Output of a DFT surrogate

With ML-r2SCAN, we obtain for tetragonal LaPtRhSi2 (P4/nmm) (remark: probably metallic, and in good metals electrons carry most of the heat) a minimum lattice thermal conductivity of 0.9 W/(m K).